# Output of a DFT surrogate for possibly hypothetical materials

When Al7SnAu40 [Pm, No. 6] is calculated with ML-r2SCAN, the elastic shear modulus is 22.4 GPa.
We ran ML-r2SCAN on RbMn2O4 [Pmmn, No. 59] and found that its elastic shear modulus is 35.8 GPa.
We ran ML-r2SCAN on ThRu4As10P2 [Imm2, No. 44] and found that its elastic shear modulus is 99 GPa.
When Rb4Sb4I3BrF12 [P-1, No. 2] is calculated with ML-r2SCAN, the elastic shear modulus is 6.3 GPa.
We ran ML-r2SCAN+rVV10 on C5H4NO3PSn [P21/c, No. 14] and found that its elastic shear modulus is 8.3 GPa.
When Nb3AlB8 [P6/mmm, No. 191] is calculated with ML-r2SCAN, the elastic shear modulus is 166 GPa.
We ran ML-r2SCAN on Mg6Al3In3Si6C [P4/mbm] and found that its elastic shear modulus is 33.0 GPa.
We ran ML-r2SCAN on Bi2GeB2O8 [P21/c, No. 14] and found that its elastic shear modulus is 57 GPa.